Surrogate-model predictions

crystal, system, method, binding energy (positive if they attract) (Ag_Si(0) + Zn_Si(0) → Ag_Si–Zn_Si(0)) [eV]
silicon, nearest-neighbour configuration of a single Zn atom replacing Si and Ag at a site normally held by Si, ML-predicted HSE06, 1.8